| crystal | space group | case | theory | result |
|---|---|---|---|---|
| NbMnCo | Imma | (121) surface | ML-DFT (r2SCAN) | work function 4.19 eV |
| glassy Ge44S10Sb14Se32 | - | - | an ML model of a learned potential | density 4.70 g/cm³ |